Estimates for ideal, clean interfaces

[estimated r²SCAN+rVV10] Cu3VS4(100)/PrN(100) interface: work of separation = 1.26 J/m²
[estimated r²SCAN+rVV10] SrTiO3(100)/YNiBi(110) interface: work of separation = 1.53 J/m²
[estimated r²SCAN+rVV10] Sb2Te(0001)/Er2O2Se(0001) interface (remark: this method failed a lab check: work of separation): work of separation = 0.32 J/m²
[estimated r²SCAN+rVV10] Mo(111)/Ti3Al(10-10) interface: work of separation = 4.48 J/m²
[estimated r²SCAN+rVV10] ZrMo2(111)/TaSi2(10-10) interface: work of separation = 5.04 J/m²
[estimated r²SCAN+rVV10] Au(111)/ScAs(100) interface: work of separation = 1.54 J/m²
[estimated r²SCAN+rVV10] NiSi(001)/Cu3Al(100) interface: work of separation = 2.91 J/m²
[estimated r²SCAN+rVV10] Im-3m Na(110) on P63/mmc WSe2(0001) (remark: this method failed a lab check: work of separation): work of separation = 0.61 J/m²
[estimated r²SCAN+rVV10] Cu(111) deposited on Zr-terminated SrZrO3(101) (remark: this method failed a lab check: a work of adhesion's change between two substrates): work of separation = 1.21 J/m²
[estimated r²SCAN+rVV10] Pm-3m CsAu(100) on I-4 ZnGa2Te4(100): work of separation = 1 J/m²
[estimated r²SCAN+rVV10] Ag(111)/cubic GaN(110) interface (remark: this method failed a lab check: work of separation): work of separation = 1.27 J/m²
[estimated r²SCAN+rVV10] I4/mmm Bi2O2Se(103) on R-3m RbLaSe2(0001): work of separation = 0.24 J/m²
[estimated r²SCAN+rVV10] TiB2(0001)/TiB(101) interface: work of separation = 6.69 J/m²
[estimated r²SCAN+rVV10] HfB12(100)/LaTe(100) interface: work of separation = 2 J/m²
[estimated r²SCAN+rVV10] SiC(110) (F-43m)/cubic CdS(110) interface: work of separation = 1.6 J/m²
[estimated r²SCAN+rVV10] NiF2(110)/Ba2ZnBi2(110) interface: work of separation = 0.78 J/m²
[estimated r²SCAN+rVV10] PdCu3(111)/ZnTe(111)B interface (remark: this method failed a lab check: work of separation): work of separation = 1.12 J/m²
[estimated r²SCAN+rVV10] Co2MnAl(111)/BaNb4O6(001) interface: work of separation = 2.4 J/m²
[estimated r²SCAN+rVV10] V3S(100)/GeSe(100) interface (remark: this method failed a lab check: work of separation): work of separation = 1.89 J/m²
[estimated r²SCAN+rVV10] Cd(0001) deposited on HfSiO4(101) (remark: this method failed a lab check: a work of adhesion's change between two substrates): work of separation = 0.82 J/m²
[estimated r²SCAN+rVV10] VB(010)/Mo3Al2C(100) interface: work of separation = 5.77 J/m²
[estimated r²SCAN+rVV10] Fm-3m GeTe(110) on I4/mmm Bi2O2Se(103): work of separation = 0.61 J/m²
[estimated r²SCAN+rVV10] TiSi2(021) (Cmcm)/RbDyO2(10-14) interface (remark: this method failed a lab check: work of separation): work of separation = 1.11 J/m²
[estimated r²SCAN+rVV10] I4/mmm Pt2Si(100) on R3m BaTiO3(11-20) (remark: this method failed a lab check: work of separation): work of separation = 1.35 J/m²
[estimated r²SCAN+rVV10] Immm V3B4(112) on I4/mmm Mn2Au(110): work of separation = 3.38 J/m²
[estimated r²SCAN+rVV10] CdP2(010)/cubic ZnS(110) interface: work of separation = 0.5 J/m²
[estimated r²SCAN+rVV10] HgF2(110)/Sb2AsS2(20-1) interface: work of separation = 0.79 J/m²
[estimated r²SCAN+rVV10] Mo2B(211)/YbHg(110) interface: work of separation = 2.72 J/m²
[estimated r²SCAN+rVV10] YPt3(110)/Zr3Al3C5(0001) interface: work of separation = 4.14 J/m²
[estimated r²SCAN+rVV10] P4/mmm Sr2Nb5O9(001) on I4/mmm HfH2(101): work of separation = 1.68 J/m²
[estimated r²SCAN+rVV10] Pt(001) on MgSiN2(100) (β-NaFeO2 structure) (remark: this method failed its lab check): work of separation = 2.51 J/m²
[estimated r²SCAN+rVV10] LaGa2(10-11)/PtAl(110) interface: work of separation = 2.6 J/m²